{"formula": "tetragonal PSe2SiZr2", "sg": "P-4m2, no. 115", "xc": "ML-DFT-r2SCAN", "estimated bandgap [eV]": 0.0}
{"formula": "La-Hf-Nb-O glass (cation ratio La:Hf:Nb = 70:24:6)", "xc": "ML-r2SCAN with HSE06's shift", "remark": "a learned potential made the glass; this method failed a lab check", "estimated Tauc optical gap [eV]": 4.8}
{"formula": "amorphous ZrAlOxNy (Zr:Al = 53:47, O:N = 58:42)", "xc": "ML-r2SCAN+rVV10", "remark": "a learned potential made the glass", "tensile modulus [GPa]": 157}
{"formula": "monoclinic AgBeInTe3", "sg": "Cc, no. 9", "case": "point defect V_Ag", "xc": "an ML model of the study of a defect (r2SCAN+rVV10, against HSE06's band edges)", "remark": "further charges may be stable", "formation energy of the defect with the Fermi level at mid-gap, under growth conditions that favour it [eV]": -0.1}